Rough figures, taken from calculations and perturbed at random

{"formula": "wurtzite AlN", "sg": "P63mc", "case": "Ga on the Al site next to Ga at an Al site", "xc": "approximate HSE06", "binding energy of the 0 complex [eV]": -0.08}
{"formula": "diamond-cubic Ge", "sg": "Fd-3m", "case": "Sb occupying one Ge site as a nearest neighbour of In substituting for Ge", "xc": "approximate HSE06", "charge-neutral pair binding energy [eV]": 1.52}